# Surrogate-model predictions for possibly hypothetical materials

SbGa2Se4 (P4/nnc), (100) surface by ML-r2SCAN+rVV10 => E_surf 0.3 J/m2
Hf3O12SiSn2 (11-22) surface (#149) by ML-r2SCAN => E_surf 1.4 J/m2
BaSb4Ta7Zr4 (100) surface (#47) by ML-r2SCAN+rVV10 => E_surf 1.4 J/m2
Cs8(SH)4(SeH)3F (Pm), (110) surface by ML-r2SCAN+rVV10 => E_surf 0.2 J/m2